Estimated by a model fitted to DFT

bulk 2H-MoS2, nearest-neighbor pair of a Zr_Mo substitution and S replacing a Mo atom
functional: ML-estimated HSE06
fixed-charge binding energy for S_Mo(0) + Zr_Mo(-2) + h⁺ → S_Mo–Zr_Mo(-1): 0.63 eV

wurtzite AlN, first-neighbour pair formed by the Mn_Al substitutional defect and one Zn atom in place of a host Al atom
functional: ML-estimated HSE06
remark: shallow levels aren't counted
-1/-2 charge-state transition energy above the VBM: 3.01 eV

4H-SiC, Zn_C substitutional defect next to substitutional P on the C site
functional: estimated HSE06
binding energy (positive if they attract) (P_C(+1) + Zn_C(-1) → P_C–Zn_C(0)): 0.51 eV

monoclinic HfO2 (P21/c), nearest-neighbour pair of Ni substituting for Hf and Ba on the Hf sublattice
functional: surrogate HSE06
binding energy (positive if they attract) (Ba_Hf(+1) + Ni_Hf(0) → Ba_Hf–Ni_Hf(+1)): 1.51 eV

zinc-blende GaP, Na on Ga's site next to Te on P's site
functional: ML-predicted HSE06
remark: shallow levels aren't counted
transition level above valence band (0/-1): 0.3 eV

wurtzite GaN, interstitial K atom and one Y atom in place of a host Ga atom on neighbouring sites
functional: estimated HSE06
binding energy evaluated at the conduction band's bottom: 0.11 eV

α-quartz SiO2, nearest-neighbor pair of S replacing an O atom and Fe on the Si site
functional: ML-estimated HSE06
complex binding energy, Fe_Si(+1) + S_O(+1) → Fe_Si–S_O(+2): 2.36 eV

hafnon, HfSiO4, Ba_Si-Cl_O complex
functional: estimated HSE06
pair binding energy (Ba_Si(-1) + Cl_O(+1) → Ba_Si–Cl_O(0)): 1.6 eV

Hf0.5Zr0.5O2 in hafnia's polar orthorhombic form, with Hf and Zr in alternate (001) planes, complex of indium at a zirconium site and tantalum on the zirconium site
functional: ML-estimated HSE06
fixed-charge binding energy for In_Zr(-1) + Ta_Zr(-4) → In_Zr–Ta_Zr(-5): -0.33 eV

rhombohedral perovskite LaAlO3, C substituting for Al and interstitial Co side by side
functional: ML-HSE06
remark: shallow levels aren't counted
E_C − ε(+3/+2): 3.1 eV

monoclinic Ga2O3, nearest-neighbor pair of an extra, interstitial Co atom and a Si_O substitution
functional: ML-estimated HSE06
neutral-state association energy: 1.88 eV

zinc-blende SiGe, As_Si substitution paired with substitutional platinum on the silicon sublattice, an ordered alloy
functional: ML-predicted HSE06
remark: shallow levels aren't counted
transition level for 0/-1 relative to the VBM: 0.82 eV

zinc-blende InP, C_In-P_In complex
functional: ML-HSE06
neutral-state association energy: 0.96 eV

crystalline InGaZnO4, with Ga and Zn ordered in rows, complex of Ag occupying one Ga site and substitutional S on the O site at nearest-neighbour separation
functional: ML-predicted HSE06
remark: shallow levels aren't counted
0/-2 transition level relative to the CBM (downward): 0.98 eV

fluorite CeO2, Ga_Ce-Sr_Ce complex
functional: ML-estimated HSE06
remark: shallow levels aren't counted
energy of the -2/-3 transition below the conduction band bottom: 2.22 eV

rutile SnO2 (P42/mnm), C on O's site next to Sc on Sn's site
functional: ML-estimated HSE06
remark: shallow levels aren't counted
thermodynamic +5/+3 level above the valence band: 1.82 eV

zircon, ZrSiO4, interstitial N atom and Na at an interstitial site on neighbouring sites
functional: ML-HSE06
fixed-charge binding energy (q = 0): 0.95 eV

α-Al2O3, Cl-on-O substitution as a nearest neighbour of the Be-on-Al substitution
functional: ML-estimated HSE06
remark: shallow levels aren't counted
position of the +1/0 level above the VBM: 0.83 eV

diamond-cubic Ge (Fd-3m), Zn in place of one Ge atom paired with a Ni atom at an interstitial site
functional: surrogate HSE06
remark: shallow levels aren't counted
ε(-1/-2) above the valence band maximum: 0.52 eV

diamond, Sn occupying one C site adjacent to the Fe_C substitutional defect
functional: estimated HSE06
binding energy (positive if they attract) (Fermi level at the conduction band's bottom): 0.09 eV

wurtzite ZnO (P63mc), As at a site normally held by Zn with the Mn interstitial as its nearest neighbour
functional: ML-predicted HSE06
binding energy (positive if they attract) (between neutral defects): 0.74 eV

BN (P63/mmc), Cl_N + V_N complex carrying total charge +3, hexagonal
functional: estimated HSE06
migration energy: 5.31 eV

cubic In2O3, Si substitutional on In complexed with vanadium at an interstitial site
functional: ML-HSE06
pairing energy ((Si_In–vanadium_i) (q = +2) from Si_In (q = +1) + vanadium_i (q = +1), positive = bound): 0.58 eV

orthorhombic Si2N2O, Ge in interstitial configuration, q = +1
functional: estimated r2SCAN
migration barrier: 0.69 eV